Estimates, from a fitted model

In Zr0.7Ti0.3CoBi, ML-estimated total thermal conductivity is 5.9 W/(m K).
In KAs3, ML-estimated volume per atom V₀ is 29.6 Å³.
In ScS2Ru [Pnma], ML-estimated Debye temperature is 367 kelvin.
In Ti2ZrHfO8, ML-estimated high-frequency dielectric constant is 5.0.
In Hf0.59Ti0.41Ni0.98Ge (F-43m), ML-estimated lattice constant a is 6.083 Å.
In P4/ncc Na2ZnSn2Se6, ML-estimated lattice constant c is 11.64 Å.
In ZnEu2Sb3 (Fddd), ML-estimated volume per atom V₀ is 29.9 Å³.
In Gd2Ge3O10Rb2, ML-estimated highest phonon frequency is 874 cm⁻¹.